Surrogate-model predictions

Crystal & Functional & Interfacial work of separation [J m⁻²] \\
\hline
Lu(0001) (P63/mmc) covered by Ir(111) (Fm-3m) & estimated r2SCAN+rVV10 & 5.2 \\